We used a machine-learned model to estimate what the named method would give for every value below; these are not calculations or measurements. Some random noise has been added.

The ML-r²SCAN segregation energy (dopant energy at the best interface site minus that inside the semiconductor) for zinc at a site normally held by Si at the junction of amorphous Ga2O3 and Si3Ge(001) (remark: an idealized interface; a learned potential made the glass) is -1.2 eV.
Note that the ML-r²SCAN segregation energy (energy change on moving the dopant from inside the semiconductor to its most stable interface site) for the S_Si substitutional defect at the buried interface of Li (bcc)-covered Si(100) (remark: an idealized interface) is -4.4 eV.
Result for the As_Si substitutional defect at an interface site in the TiPt3 (relaxed from COD 1539263)/Si(110) stack (remark: an idealized interface), ML-r²SCAN level, segregation energy (energy change on moving the dopant from inside the semiconductor to its most stable interface site): -0.9 eV.
The interface segregation energy that ML-r²SCAN assigns to indium occupying one Ge site at the boundary between Ge(110) and a film of Ni2Si (remark: an idealized interface) is -0.6 eV.
In this work, the segregation energy (energy change on moving the dopant from inside the semiconductor to its most stable interface site) for gallium substituting for Ge at the Ge(100) face beneath a layer of ZrGe (remark: an idealized interface) at the ML-r²SCAN level is -0.45 eV.
For the bulk-to-interface transfer energy (dopant energy at the best interface site minus that in the semiconductor) of magnesium on a host lattice site at an interface site in the WP2/Si(111) stack (remark: an idealized interface), ML-r²SCAN yields -3.23 eV.
Property: minimum segregation energy (interface minus semiconductor interior, at the most favourable site); system: the Ti_i defect at the interface of Ca2N (relaxed from COD 2200084) on Si(111) (remark: an idealized interface); ML-r²SCAN value: -1.05 eV.
